Machine-learning estimates, not calculations

We ran ML-predicted HSE on a complex of substitutional Ta on the Si site and Cr at an interstitial site (Ta_Si–Cr_i) in β-silicon nitride (P6_3/m) and found that its complex binding energy ((Ta_Si–Cr_i)^3+ from Ta_Si^+ + Cr_i^2+, > 0 is attractive) is -0.84 eV. We ran surrogate HSE on a complex of substitutional P on the Zn site and substitutional W on the Zn site (PZn–WZn) in zinc blende ZnSe and found that its complex binding energy ((P_Zn–W_Zn)^3+ from P_Zn^+ + W_Zn^2+, > 0 is attractive) is -0.52 eV. When Cl on O's site next to Li on Zr's site in monoclinic ZrO2 (P21/c) is calculated with ML-HSE, the complex binding energy ((Cl_O–Li_Zr)^2- from Cl_O^+ + Li_Zr^3-, > 0 is attractive) is 2.11 eV. We ran ML-HSE on a complex of substitutional Be on the In site and substitutional N on the O site (BeIn–NO) in bixbyite indium oxide and found that its complex binding energy ((Be_In–N_O)^4+ from Be_In^0 + N_O^4+, > 0 is attractive) is 2.97 eV. We ran estimated HSE on a complex of substitutional Ge on the Mg site and Cr at an interstitial site (Ge_Mg–Cr_i) in rock salt magnesium oxide and found that its complex binding energy ((Ge_Mg–Cr_i)^- from Ge_Mg^- + Cr_i^0, > 0 is attractive) is 1.6 eV. We ran ML-predicted HSE on a complex of substitutional Cd on the Hf site and substitutional Sn on the Hf site (CdHf–SnHf) in monoclinic hafnium oxide (P2_1/c) and found that its complex binding energy ((Cd_Hf–Sn_Hf)^2- from Cd_Hf^2- + Sn_Hf^0, > 0 is attractive) is 0.12 eV. We ran ML-HSE on Li on Zn's site next to Mo on Zn's site in wurtzite ZnO (P63mc) and found that its complex binding energy ((Li_Zn–Mo_Zn)^0 from Li_Zn^- + Mo_Zn^+, > 0 is attractive) is 0.56 eV. We ran ML-HSE on a complex of substitutional C on the Al site and substitutional P on the Al site (CAl–PAl) in B3 aluminum arsenide and found that its complex binding energy (Fermi level in the middle of the gap, > 0 is attractive) is 0.38 eV.